According to ML-r2SCAN+rVV10, the zircon-structured YVO₄(100)–Cr(110) interface (remark: this method failed a lab check) has a work of adhesion W_ad (at most 2γ_metal) of 1.52 J/m2.
At the ML-r2SCAN+rVV10 level, Ir(001) on LiNbO3(11−20) (lithium niobate structure) (remark: this method failed a lab check) shows a work of adhesion W_ad (at most 2γ_metal) of 1.67 J/m2.
According to ML-r2SCAN+rVV10, Cu(111) on LaGaO3(100) (orthorhombic perovskite structure) (remark: this method failed a lab check) has a work of adhesion W_ad (at most 2γ_metal) of 1.16 J/m2.
At the ML-r2SCAN+rVV10 level, the BN(0001) (layered boron nitride type)–Ga(010) interface (remark: this method failed a lab check) shows a work of adhesion W_ad (at most 2γ_metal) of 0.281 J/m2.
According to ML-r2SCAN+rVV10, Pt3Sn(111) on BaO-ended BaSnO3(001) (cubic perovskite structure) (remark: this method failed a lab check) has a work of adhesion W_ad (at most 2γ_metal) of 0.86 J/m2.
At the ML-r2SCAN+rVV10 level, the wurtzite-structured BeO(112̄0)–Fe(110) interface (remark: this method failed a lab check) shows a work of adhesion W_ad (at most 2γ_metal) of 1.08 J/m2.
At the ML-r2SCAN+rVV10 level, the wurtzite-structured GaN(101̄0)–Ag(111) interface (remark: this method failed a lab check) shows a work of adhesion W_ad (at most 2γ_metal) of 1.39 J/m2.
At the ML-r2SCAN+rVV10 level, the ZrO₂(100) (polar orthorhombic hafnia type)–W(110) interface (remark: this method failed a lab check) shows a work of adhesion W_ad (at most 2γ_metal) of 2.27 J/m2.
According to ML-r2SCAN+rVV10, V(110) on Sc2Si2O7(110) (thortveitite structure) (remark: this method failed a lab check) has a work of adhesion W_ad (at most 2γ_metal) of 1.77 J/m2.
At the ML-r2SCAN+rVV10 level, the Hf-terminated orthorhombic perovskite-structured SrHfO₃(101)–CuAu(101) interface (remark: this method failed a lab check) shows a work of adhesion W_ad (at most 2γ_metal) of 1.20 J/m2.
At the ML-r2SCAN+rVV10 level, the rutile-structured SnO₂(110)–In(101) interface (remark: this method failed a lab check) shows a work of adhesion W_ad (at most 2γ_metal) of 1.03 J/m2.
According to ML-r2SCAN+rVV10, the anti-CdI2-structured Ta₂C(0001)–Ir(001) interface (remark: this method failed a lab check) has a work of adhesion W_ad (at most 2γ_metal) of 6.3 J/m2.
According to ML-r2SCAN+rVV10, the SiC(112̄0) (4H type)–Ni(111) interface (remark: this method failed a lab check) has a work of adhesion W_ad (at most 2γ_metal) of 3.36 J/m2.
According to ML-r2SCAN+rVV10, the rock salt-structured HfC(110)–Na(110) interface (remark: this method failed a lab check) has a work of adhesion W_ad (at most 2γ_metal) of 0.54 J/m2.
At the ML-r2SCAN+rVV10 level, the Al-terminated γ-LiAlO2-structured LiAlO₂(101)–Ce(111) interface (remark: this method failed a lab check) shows a work of adhesion W_ad (at most 2γ_metal) of 2.02 J/m2.
According to ML-r2SCAN+rVV10, the B-terminated aluminium diboride-structured AlB₂(0001)–Ni(111) interface (remark: this method failed a lab check) has a work of adhesion W_ad (at most 2γ_metal) of 4.30 J/m2.
At the ML-r2SCAN+rVV10 level, the aluminium diboride-structured MgB₂(101̄1)–Co(0001) interface (remark: this method failed a lab check) shows a work of adhesion W_ad (at most 2γ_metal) of 3.42 J/m2.
At the ML-r2SCAN+rVV10 level, the MoSi-terminated W5Si3-structured Mo₅Si₃(110)–CuZn(110) interface (remark: this method failed a lab check) shows a work of adhesion W_ad (at most 2γ_metal) of 3.25 J/m2.
According to ML-r2SCAN+rVV10, the Ta-terminated CuAl2-structured Ta₂B(001)–Cd(0001) interface (remark: this method failed a lab check) has a work of adhesion W_ad (at most 2γ_metal) of 0.94 J/m2.
According to ML-r2SCAN+rVV10, the Ti-terminated 211 MAX-structured Ti₂SnC(0001)–Au(111) interface (remark: this method failed a lab check) has a work of adhesion W_ad (at most 2γ_metal) of 2.46 J/m2.
According to ML-r2SCAN+rVV10, Sc(0001) on In2O3(110) (bixbyite structure) (remark: this method failed a lab check) has a work of adhesion W_ad (at most 2γ_metal) of 3.00 J/m2.
At the ML-r2SCAN+rVV10 level, the rock salt-structured TaC(110)–Pt(001) interface (remark: this method failed a lab check) shows a work of adhesion W_ad (at most 2γ_metal) of 4.96 J/m2.
At the ML-r2SCAN+rVV10 level, the WSi-terminated W5Si3-structured W₅Si₃(110)–RuAl(110) interface (remark: this method failed a lab check) shows a work of adhesion W_ad (at most 2γ_metal) of 4.60 J/m2.
At the ML-r2SCAN+rVV10 level, the FeB-structured TiSi(210)–Ca(001) interface (remark: this method failed a lab check) shows a work of adhesion W_ad (at most 2γ_metal) of 1.08 J/m2.
According to ML-r2SCAN+rVV10, the trigonal boria-structured B₂O₃(011̄1)–Pd(001) interface (remark: this method failed a lab check) has a work of adhesion W_ad (at most 2γ_metal) of 0.54 J/m2.
According to ML-r2SCAN+rVV10, the molybdenum disilicide-structured MoSi₂(001)–Fe(110) interface (remark: this method failed a lab check) has a work of adhesion W_ad (at most 2γ_metal) of 4.32 J/m2.
At the ML-r2SCAN+rVV10 level, the anti-CdI2-structured Ta₂C(0001)–Co(0001) interface (remark: this method failed a lab check) shows a work of adhesion W_ad (at most 2γ_metal) of 5.1 J/m2.
At the ML-r2SCAN+rVV10 level, the rock salt-structured TaC(110)–Sr(001) interface (remark: this method failed a lab check) shows a work of adhesion W_ad (at most 2γ_metal) of 0.84 J/m2.
According to ML-r2SCAN+rVV10, the rhombohedral MoB2-structured MoB₂(101̄4)–Bi(0001) interface (remark: this method failed a lab check) has a work of adhesion W_ad (at most 2γ_metal) of 0.61 J/m2.
At the ML-r2SCAN+rVV10 level, Zr(0001) on Y2Si2O7(110) (thortveitite structure) (remark: this method failed a lab check) shows a work of adhesion W_ad (at most 2γ_metal) of 1.68 J/m2.
At the ML-r2SCAN+rVV10 level, the rutile-structured MgF₂(101)–Mg(0001) interface (remark: this method failed a lab check) shows a work of adhesion W_ad (at most 2γ_metal) of 0.478 J/m2.
According to ML-r2SCAN+rVV10, the lithium metasilicate-structured Li₂SiO₃(100)–Cu(001) interface (remark: this method failed a lab check) has a work of adhesion W_ad (at most 2γ_metal) of 0.55 J/m2.